Estimates for ideal, clean interfaces

According to ML-estimated r2SCAN+rVV10, the BiInO₃(010)/As₂S₃(010) interface has a work of separation of 0.54 J m-2.

According to ML-estimated r2SCAN+rVV10, the CuAlSe₂(103)/Ba₃P₂O₈(0001) interface has a work of separation of 0.39 J m-2.

At the ML-estimated r2SCAN+rVV10 level, the CuAu₃(110)/Mg₃NF₃(100) interface (remark: this method failed a lab check: work of separation) shows a work of separation of 1.28 J m-2.

According to ML-estimated r2SCAN+rVV10, the NbPd₃(001)/Cu₃Au(111) interface has a work of separation of 3.68 J m-2.

According to ML-estimated r2SCAN+rVV10, P6/mmm MgB2(10-11) on R-3m PdCoO2(01-12) has a work of separation of 2.46 J m-2.

According to ML-estimated r2SCAN+rVV10, the Co₂Si(001)/HfRu(100) interface has a work of separation of 4.78 J m-2.

According to ML-estimated r2SCAN+rVV10, Cmcm InI(010) on P-3m1 ZrSe2(0001) has a work of separation of 0.35 J m-2.

At the ML-estimated r2SCAN+rVV10 level, the Hf₃Te₂(001)/ZrPtGe(100) interface shows a work of separation of 1.6 J m-2.